* hafnium (0001) (P6_3/mmc) on a cadmium selenide (10-10) (P6_3mc) substrate: ML-r2SCAN+rVV10 with HSE06 band edges (remark: this method failed a lab check) electron barrier height -0.17 eV
* ruthenium dioxide (100) (P4_2/mnm) on a zirconia (11-1) (P2_1/c) substrate: ML-r2SCAN+rVV10 with HSE06 band edges (remark: this method failed a lab check) electron barrier height 2.95 eV
* trimolybdenum silicide (110) (Pm-3n) on a zinc tin phosphide (110) (I-42d) substrate: ML-r2SCAN+rVV10 with HSE06 band edges (remark: this method failed a lab check) electron barrier height 0.94 eV
* sodium (110) (Im-3m) on an iridium triphosphide (100) (Im-3) substrate: ML-r2SCAN+rVV10 with HSE06 band edges (remark: this method failed a lab check) electron barrier height 1.13 eV
* ruthenium dioxide (100) (P4_2/mnm) on a lanthanum rhodate (100) (Pnma) substrate: ML-r2SCAN+rVV10 with HSE06 band edges (remark: this method failed a lab check) electron barrier height 1.11 eV
* Fm-3m Ag(111) on F-43m YPtSb(100): ML-r2SCAN+rVV10 with HSE06 band edges (remark: this method failed a lab check) electron barrier height 0.70 eV
* Pnma PdSi(011) on P63mc GaN(10-10): ML-r2SCAN+rVV10 with HSE06 band edges (remark: this method failed a lab check) electron barrier height 1.03 eV
* ditantalum silicide (112) (I4/mcm) on a platinum dioxide (110) (Pnnm) substrate: ML-r2SCAN+rVV10 with HSE06 band edges (remark: this method failed a lab check) electron barrier height 0.94 eV
* cesium (100) (Im-3m) on a 6H silicon carbide (10-10) substrate: ML-r2SCAN+rVV10 with HSE06 band edges (remark: this method failed a lab check) electron barrier height 1.57 eV
* platinum (110) (Fm-3m) on an yttrium chromite (100) (Pnma) substrate: ML-r2SCAN+rVV10 with HSE06 band edges (remark: this method failed a lab check) electron barrier height 2.71 eV
* R-3m As(0001) on R-3 MgTiO3(0001): ML-r2SCAN+rVV10 with HSE06 band edges (remark: this method failed a lab check) electron barrier height 2.93 eV
* titanium monosilicide (210) (Pnma) on a gadolinium oxide (110) (Ia-3) substrate: ML-r2SCAN+rVV10 with HSE06 band edges (remark: this method failed a lab check; 4f levels left out) electron barrier height 1.46 eV
* Fm-3m HfN(100) on R-3m KTbS2(10-14): ML-r2SCAN+rVV10 with HSE06 band edges (remark: this method failed a lab check; 4f levels left out) electron barrier height 0.20 eV
* V3B2 (110) (P4/mbm) on a zinc fluoride (110) (P4_2/mnm) substrate: ML-r2SCAN+rVV10 with HSE06 band edges (remark: this method failed a lab check) electron barrier height 1.16 eV
* zinc (10-10) (P6_3/mmc) on a zinc silicon nitride (010) (Pna2_1) substrate: ML-r2SCAN+rVV10 with HSE06 band edges (remark: this method failed a lab check) electron barrier height 2.27 eV
* niobium arsenide (103) (I4_1md) on a barium zirconate (100) (Pm-3m) substrate: ML-r2SCAN+rVV10 with HSE06 band edges (remark: this method failed a lab check) electron barrier height 1.83 eV